{"formula": "CoAl(110)/corundum-type Ga₂O₃(0001) interface", "xc": "ML-r2SCAN+rVV10", "remark": "this method failed a lab check", "work of interfacial separation per unit area [J/m²]": 1.5}
{"formula": "Ag(001)/MgTiO₃(0001) interface", "xc": "ML-r2SCAN+rVV10", "remark": "this method failed a lab check", "work of interfacial separation per unit area [J/m²]": 0.8}
{"formula": "Ta(110)/YF₃(010) interface", "xc": "ML-r2SCAN+rVV10", "remark": "this method failed a lab check", "work of interfacial separation per unit area [J/m²]": 0.7}
{"formula": "Ba(110) on Li3PO4(110) (lithiophosphate structure)", "xc": "ML-r2SCAN+rVV10", "remark": "this method failed a lab check", "work of interfacial separation per unit area [J/m²]": 0.4}
{"formula": "Pt₃Sn(111)/ε-TaN-type TaN(101̄1) interface", "xc": "ML-r2SCAN+rVV10", "remark": "this method failed a lab check", "work of interfacial separation per unit area [J/m²]": 3.1}
{"formula": "V(110)/AlPO₄(101̄2) interface", "xc": "ML-r2SCAN+rVV10", "remark": "this method failed a lab check", "work of interfacial separation per unit area [J/m²]": 1.8}
{"formula": "CuAu(101)/NaTaO₃(120) interface", "xc": "ML-r2SCAN+rVV10", "remark": "this method failed a lab check", "work of interfacial separation per unit area [J/m²]": 0.6}
{"formula": "Zn(0001) on NaF(001) (rock salt structure)", "xc": "ML-r2SCAN+rVV10", "remark": "this method failed a lab check", "work of interfacial separation per unit area [J/m²]": 0.3}
{"formula": "CuAu(101)/LaPO₄(001) interface", "xc": "ML-r2SCAN+rVV10", "remark": "this method failed a lab check", "work of interfacial separation per unit area [J/m²]": 0.7}
{"formula": "Ir(111)/MoB(110) interface", "xc": "ML-r2SCAN+rVV10", "remark": "this method failed a lab check", "work of interfacial separation per unit area [J/m²]": 4.6}
{"formula": "CoAl(110)/Ta₃N₅(110) interface", "xc": "ML-r2SCAN+rVV10", "remark": "this method failed a lab check", "work of interfacial separation per unit area [J/m²]": 1.9}
{"formula": "Os(0001)/Zr-terminated CaZrO₃(010) interface", "xc": "ML-r2SCAN+rVV10", "remark": "this method failed a lab check", "work of interfacial separation per unit area [J/m²]": 1.8}
{"formula": "Ni(001)/C49-type TiSi₂(010) interface", "xc": "ML-r2SCAN+rVV10", "remark": "this method failed a lab check", "work of interfacial separation per unit area [J/m²]": 4.4}
{"formula": "CoAl(110)/Mo-terminated Mo₃Si(110) interface", "xc": "ML-r2SCAN+rVV10", "remark": "this method failed a lab check", "work of interfacial separation per unit area [J/m²]": 4.2}
{"formula": "Be(0001)/Zr-terminated SrZrO₃(101) interface", "xc": "ML-r2SCAN+rVV10", "remark": "this method failed a lab check", "work of interfacial separation per unit area [J/m²]": 1.3}
{"formula": "Na(110)/Si-terminated W₅Si₃(110) interface", "xc": "ML-r2SCAN+rVV10", "remark": "this method failed a lab check", "work of interfacial separation per unit area [J/m²]": 1.4}
{"formula": "Pd(001)/Mo₂N(001) interface", "xc": "ML-r2SCAN+rVV10", "remark": "this method failed a lab check", "work of interfacial separation per unit area [J/m²]": 3.7}
{"formula": "Ni(001) on TaN-ended Ta2N(10−11) (ε-Fe2N structure)", "xc": "ML-r2SCAN+rVV10", "remark": "this method failed a lab check", "work of interfacial separation per unit area [J/m²]": 3.6}
{"formula": "Au(001)/PdCoO₂(011̄2) interface", "xc": "ML-r2SCAN+rVV10", "remark": "this method failed a lab check", "work of interfacial separation per unit area [J/m²]": 1.5}
{"formula": "Ce(001) on Nb2O5(110) (B-type pentoxide structure)", "xc": "ML-r2SCAN+rVV10", "remark": "this method failed a lab check", "work of interfacial separation per unit area [J/m²]": 2.6}
{"formula": "Sn(100) on YOF(0001) (rhombohedral oxyfluoride structure)", "xc": "ML-r2SCAN+rVV10", "remark": "this method failed a lab check", "work of interfacial separation per unit area [J/m²]": 0.3}
{"formula": "Ga(010)/TiC(001) interface", "xc": "ML-r2SCAN+rVV10", "remark": "this method failed a lab check", "work of interfacial separation per unit area [J/m²]": 1.9}
{"formula": "Cu(001)/baddeleyite-type ZrO₂(001) interface", "xc": "ML-r2SCAN+rVV10", "remark": "this method failed a lab check", "work of interfacial separation per unit area [J/m²]": 1.2}
{"formula": "CuAu(101)/LiTaO₃(112̄0) interface", "xc": "ML-r2SCAN+rVV10", "remark": "this method failed a lab check", "work of interfacial separation per unit area [J/m²]": 0.9}